# Neural-network predictions

According to ML-DFT-r2SCAN, CaPb3 in contact with AlN(000-1) has an interface energy of 1.39 J/m².
According to ML-DFT-HSE06, InFe7H11C11N11 (space group Cm) has an electronic permittivity of 4.19.
At the ML-r²SCAN+rVV10 with HSE06 band edges level, monoclinic CuAl(001) on top of tetragonal BaMoO4(101) (remark: this method failed a lab check) shows an electron barrier of 0.55 eV.
According to ML-r²SCAN+rVV10, Ir2BiO2 (space group I4/mmm, tetragonal) has a formation energy of -0.52 eV per atom.
According to ML-DFT-r2SCAN, TaCo2Ga in contact with ZnSe(001) has an interface energy of 1.58 J/m².
At the ML-G0W0 with spin-orbit coupling level, CaInTaO5 (space group C2/c) shows an estimated band gap of 4.96 eV.
At the ML-DFT-r2SCAN level, Sr6La3Sn12Pd8Pt4 (space group Cmcm) shows a plasma frequency of 2.94 eV.
According to ML-r²SCAN with hybrid band edges, amorphous Nd0.7Ta0.3O1.8 on GaN (remark: a learned potential made the glass; this method failed a lab check; 4f levels left out) has an electron barrier of 1.69 eV.